Ga₄Cu₂Sc (I4/mmm, tetragonal) | ML-r2SCAN meta-GGA | luminous transmittance of a 10 nm thick film 14.7 %
Cu₆MgCa₁₂ (Im-3, cubic) | ML-r2SCAN meta-GGA | luminous transmittance of a 10 nm thick film 49.6 %
Mg3Co3Si8 (Amm2) | ML-r2SCAN meta-GGA | luminous transmittance of a 10 nm thick film 22.6 %
TiNi₄Mo (F-43m, cubic) | ML-r2SCAN meta-GGA | luminous transmittance of a 10 nm thick film 15.2 %
SnIrBa (F-43m, cubic) | ML-r2SCAN meta-GGA | luminous transmittance of a 10 nm thick film 35.1 %
Sn₃Al₂Ba₃ (Aea2, orthorhombic) | ML-r2SCAN meta-GGA | luminous transmittance of a 10 nm thick film 24.2 %
Pd₉V₄Mg₇Ca₂ (Pmmm, orthorhombic) | ML-r2SCAN meta-GGA | luminous transmittance of a 10 nm thick film 27.4 %
Mn5In3NiPd (C2/m) | ML-r2SCAN meta-GGA | luminous transmittance of a 10 nm thick film 26.3 %
SrNbTi₆ (R-3m, rhombohedral) | ML-r2SCAN meta-GGA | luminous transmittance of a 10 nm thick film 23.3 %
La₂CaAs₈ (C2/m, monoclinic) | ML-r2SCAN meta-GGA | luminous transmittance of a 10 nm thick film 33.7 %
S₂MoIr₉ (P4/mmm, tetragonal) | ML-r2SCAN meta-GGA | luminous transmittance of a 10 nm thick film 10.6 %
Ba₃Sr₅Si₃Pt₃Au (Cm, monoclinic) | ML-r²SCAN+rVV10 | luminous transmittance of a 10 nm thick film 40.6 %
Ti2ZnSn (Cm) | ML-r2SCAN meta-GGA | luminous transmittance of a 10 nm thick film 25.4 %
Zn2Rh (I4/mmm) | ML-r2SCAN meta-GGA | luminous transmittance of a 10 nm thick film 29.5 %
InRh₅Mo₆ (Cmmm, orthorhombic) | ML-r2SCAN meta-GGA | luminous transmittance of a 10 nm thick film 10.8 %
CoCrSrP₂ (I-4m2, tetragonal) | ML-r2SCAN meta-GGA | luminous transmittance of a 10 nm thick film 36.9 %